Surrogate-model predictions

At the ML-estimated r2SCAN+rVV10 level, the Hf2Si(001)/RbCaF3(110) interface (remark: this method failed a lab check: work of separation) shows a work of separation of 1.12 J/m².
At the ML-estimated r2SCAN+rVV10 level, Fm-3m Rh2P(110) on P213 RuGe(110) (remark: this method failed a lab check: work of separation) shows a work of separation of 2.79 J/m².
At the ML-estimated r2SCAN+rVV10 level, the TiAl(110)/NiS(11-20) interface shows a work of separation of 3.12 J/m².
At the ML-estimated r2SCAN+rVV10 level, P63/mmc Tl(0001) on Immm V3B4(001) shows a work of separation of 2.29 J/m².